Approximate values: calculated results with some random noise added.

The approximate r2SCAN (Ansatz, on a learned potential's structure, grain ang: 14, mesh ang: 32, relaxed ang: 10) prediction for the segregation energy per defect of a (10-14) grain boundary in Ru with O in hole 1 is -2.67 eV.
According to approximate r2SCAN (Ansatz, on a learned potential's structure, mesh ang: 32), the segregation energy per defect for Rh Σ11(113) GB + C (interstitial, site 1) equals about 0.14 eV.
The segregation energy per defect that approximate r2SCAN (VASP, on a learned potential's structure, cutoff ev: 450, mesh ang: 32, semicore: True) assigns to a Σ5(310) Mo GB with C_i at site 1 is -2.19 eV.
This section concerns a Σ5(310) GB in Mo with O substituted at the compressed site, whose segregation energy per defect in approximate r2SCAN (Ansatz, on a learned potential's structure, grain ang: 16, mesh ang: 48, relaxed ang: 10) is about -2.14 eV.
When the Mo Σ3(111) grain boundary with O substituted at the loose site (2× supercell) is treated with approximate r2SCAN (Ansatz, on a learned potential's structure, grain ang: 15, mesh ang: 32, relaxed ang: 10), the segregation energy per defect is -0.56 eV.
The segregation energy per defect obtained with approximate r²SCAN for a (10-14) grain boundary in Ru, second form, with O in hole 2 and C in hole 3 and C for its tight atom is -1.05 eV.
The predicted segregation energy per defect for a Σ19(116) grain boundary in Cu with its roomy atom taken out, using approximate r²SCAN, is 0.1 eV.
Checked the approximate r2SCAN (Ansatz, on a learned potential's structure, coarse mesh) segregation energy per defect for Ru (202̄3) GB with C_i (site 1) + S_Ru (loose site) + vacancy V_Ru (tight site) and got -2.07 eV.
As for the Rh Σ3(112) GB with S (site 1) and Cl (site 3) interstitials, the segregation energy per defect with approximate HSE06 (Ansatz, on a learned potential's structure, coarse mesh) comes out at about -0.7 eV.
In approximate LDA (Quantum ESPRESSO, on a learned potential's structure), the segregation energy per defect associated with a Σ11(113) grain boundary in Mo with S in hole 3 and its roomy atom taken out is -0.42 eV.
According to approximate r²SCAN, the segregation energy per defect for a Σ5(310) W GB with B_i at site 1 equals about -4.77 eV.
